Formula	Space group	Method	Remark	Predicted band-gap energy [eV]
monoclinic HgSeS3	P21/c	ML-HSE06	-	2.62
cubic Fr2SiH6	Fm-3m	ML-HSE06	-	3.27
monoclinic ordered Hg0.25Cd0.25Zn0.5S	Pc	ML-DD-RSH-CAM with spin-orbit coupling	-	2.68
tetragonal Rb2ZnGeO4	I-4	ML-DD-RSH-CAM with spin-orbit coupling	-	6.96
(N2)(N2O4)	P21/c	ML-HSE06	-	4.73
tetragonal Zr2ThO4	I41/a	ML-DD-RSH-CAM with spin-orbit coupling	-	1.00
Nb3V8NiO16	P1	ML-GW (G0W0 from r2SCAN)	-	0.71
tetragonal Hf2InSb3	P-4m2	ML-HSE06	-	0.00
P4H6SrCrF5N2	C2/c	ML-HSE06	-	3.25
monoclinic TlCu(SO4)(OH)	P21/m	ML-HSE06	-	3.94
cubic Lu2Ti2O7	Fd-3m	ML-GW (G0W0 from r2SCAN)	-	4.59
monoclinic Si8As7Pd7Ru	C2/c	ML-HSE06	-	0.00
AcPrIn2Te2O12	P1	ML-G0W0 with spin-orbit coupling	4f levels left out	4.47
NdBi3Te6	P21/m	ML-HSE06	4f levels left out	1.00
Rb3K2CuSb2	R-3m	ML-GW (G0W0 from r2SCAN)	-	2.01
hexagonal Li3AsSe2S2	P-62m	ML-GW (G0W0 from HSE06)	-	2.86
monoclinic Al4Se3S2	C2/m	ML-HSE06	-	0.66
orthorhombic Y2Al6ZnSiO15	Pnma	ML-HSE06	-	6.06
triclinic Th2PON	P1	ML-HSE06	-	1.75
orthorhombic Sr4HfNb2O10	Cmce	ML-HSE06	-	0.33
orthorhombic Ca3H8N4O2S	Pnma	ML-HSE06	-	4.83
tetragonal Ta3Te2	I4/mmm	ML-HSE06	-	0.00
MgZnScAlS5	P3m1	ML-HSE06	-	2.10
Ca6SiC7Se2	P-6m2	ML-HSE06	-	1.05
AgCoAsS3	Pbcn	ML-HSE06	-	2.05
orthorhombic Mg2YCu4O8	Cmmm	ML-HSE06	-	0.00
monoclinic C6H24F6N2O2Sn	C2/m	ML-HSE06	-	7.23
monoclinic Er5Ir2O12	C2	ML-HSE06	4f levels left out	1.10
cubic Zn4B6O12Te	I-43m	ML-HSE06	-	6.06
tetragonal LiZn2SnO4	I-42m	ML-HSE06	-	0.00
monoclinic KVBi4Te9	P2/m	ML-HSE06	-	0.03
Mg2Zn3O5	Pbca	ML-GW (G0W0 from r2SCAN)	-	4.01